These calculated values have been blurred a little, so none is exact

Within approximate r²SCAN, interstitial bromine (Br_i) diffusion in β-Si3N4 in No. 176 (q = -1) is found to have a migration barrier (along [0 0 1]) of 0.22 eV.
Interstitial lithium (Li_i) diffusion in zinc-blende ZnS in No. 216 (q = +1) was studied in approximate HSE06, where its migration barrier (in all three dimensions) equals 0.86 eV.
Within approximate r²SCAN, Au migration by the interstitial mechanism in SiGe in F-43m (ordered zinc-blende, charge +1) is found to have a migration barrier (in all three dimensions) of 0.03 eV.
Within approximate r²SCAN, interstitial tungsten (W_i) diffusion in anatase TiO2 in No. 141 (q = +4) is found to have a migration barrier (in all three dimensions) of 2.08 eV.
The rhenium–vacancy pair moving on the tantalum sublattice in rock-salt TaC in No. 225 was studied in approximate r²SCAN (remark: The lowest form has the vacancy as far from the guest as the definition allows, so they may repel, and be kept together only by the definition), where its migration barrier (in all three dimensions) equals 4.62 eV.
Within approximate r²SCAN, the tungsten–vacancy pair moving on the titanium sublattice in C54 TiSi2 in No. 70 (remark: In r2SCAN the search met a form with two or more host atoms on other elements' sites, 1.3 eV under the path's top) is found to have a migration barrier (in all three dimensions) of 4.82 eV.
Interstitial silver (Ag_i) diffusion in zinc-blende ZnTe in No. 216 (q = +1) was studied in approximate r²SCAN, where its migration barrier (in all three dimensions) equals 0.38 eV.
Within approximate r²SCAN, Al migration by the vacancy mechanism in Sc2O3 in Ia-3 (bixbyite, on Sc's site, paired with a vacancy of Sc, charge -3) is found to have a migration barrier (in all three dimensions) of 2.19 eV.
Within approximate r²SCAN, interstitial calcium (Ca_i) diffusion in bulk 2H-WSe2 in No. 194 (q = +2) (remark: r2SCAN's barrier changed by -0.26 eV from the smaller supercell to the larger, so it may not be converged in the cell's size) is found to have a migration barrier (within the (0 0 1) plane) of 1.23 eV.
Within approximate r²SCAN, the palladium–vacancy pair moving on the tungsten sublattice in bcc W in No. 229 is found to have a migration barrier (in all three dimensions) of 1.66 eV.
Within approximate r²SCAN, interstitial copper (Cu_i) diffusion in garnet Y3Al5O12 in No. 230 (q = +1) is found to have a migration barrier (in all three dimensions) of 0.44 eV.
Interstitial fluorine (F_i) diffusion in wurtzite ZnO in No. 186 (q = -1) was studied in approximate r²SCAN, where its migration barrier (within the (0 0 1) plane) equals 0.57 eV.
Interstitial hydrogen (H_i) diffusion in β-Ga2O3 in No. 12 (q = +1) was studied in approximate r²SCAN, where its migration barrier (along [0 1 0]) equals 0.29 eV.
F migration by the interstitial mechanism in GaP in F-43m (zinc-blende, charge -1) was studied in approximate HSE06, where its migration barrier (in all three dimensions) equals 0.97 eV.
Cu migration by the interstitial mechanism in SnO in P4/nmm (tetragonal, charge +1) was studied in approximate HSE06, where its migration barrier (within the (0 0 1) plane) equals 0.58 eV.
Interstitial gold (Au_i) diffusion in hexagonal BN in No. 194 (q = -1) was studied in approximate HSE06, where its migration barrier (within the (0 0 1) plane) equals 0.48 eV.
Within approximate r²SCAN, interstitial chlorine (Cl_i) diffusion in wurtzite BeO in No. 186 (q = +1) is found to have a migration barrier (within the (0 0 1) plane) of 2.3 eV.
Interstitial tantalum (Ta_i) diffusion in bulk 2H-WS2 in No. 194 (q = 0, unpaired electrons: 5) was studied in approximate r²SCAN (remark: If the spin changes on the way, to 1 unpaired electrons, the barrier in r2SCAN could be as low as 1.19 eV; If the spin changes on the way, to 1 unpaired electrons, the barrier in HSE06 could be as low as 1.63 eV; If the spin changes on the way, to 3 unpaired electrons, the barrier in r2SCAN could be as low as 1.25 eV; If the spin changes on the way, to 3 unpaired electrons, the barrier in HSE06 could be as low as 1.65 eV), where its migration barrier (within the (0 0 1) plane) equals 1.65 eV.
The calcium–vacancy pair moving on the boron sublattice in zinc-blende BAs in No. 216 (q = -4) was studied in approximate r²SCAN (remark: The guest and the vacancy have formal charges of one sign, so they may repel, and be kept together only by the definition; The r2SCAN search in 216 sites also met a path whose top is at only about 3.2 eV), where its migration barrier (in all three dimensions) equals 3.57 eV.
Within approximate HSE06, the sulfur–vacancy pair moving on the silicon sublattice in 4H-SiC in No. 186 (q = +1, unpaired electrons: 1) is found to have a migration barrier (within the (0 0 1) plane) of 6.07 eV.
Interstitial platinum (Pt_i) diffusion in rutile SnO2 in No. 136 (q = +2) was studied in approximate r²SCAN, where its migration barrier (along [0 0 1]) equals 0.76 eV.
C migration by the vacancy mechanism in Al2O3 in C2/m (θ-phase, on O's site, paired with a vacancy of O, charge 0) was studied in approximate r²SCAN (remark: r2SCAN's barrier changed by +0.39 eV from the smaller supercell to the larger, so it may not be converged in the cell's size), where its migration barrier (along [0 1 0]) equals 3.27 eV.
Within approximate r²SCAN, interstitial platinum (Pt_i) diffusion in zinc-blende InP in No. 216 (q = 0) is found to have a migration barrier (in all three dimensions) of 0.89 eV.
Within approximate r²SCAN, interstitial antimony (Sb_i) diffusion in hexagonal La2O3 in No. 164 (q = -1) is found to have a migration barrier (within the (0 0 1) plane) of 0.23 eV.